Machine-learning estimates, not calculations

## Co2MnAl (100) (Fm-3m)/SrNbO3 (010) (Pnma) interface
ML-r2SCAN+rVV10 results
work of separation: 3.49 J/m²

## CaO (100) (Fm-3m)/CaGeN2 (001) (I-42d) interface
ML-r2SCAN+rVV10 results
work of separation: 0.97 J/m²

## Ta2C (01-11) (P-3m1)/Ti3AlN (110) (Pm-3m) interface
ML-r2SCAN+rVV10 results
work of separation: 4.11 J/m²

## Au (100) (Fm-3m)/Ag3PO4 (110) (P-43n) interface
ML-r2SCAN+rVV10 results
remark: this method failed a lab check: work of separation
work of separation: 1.51 J/m²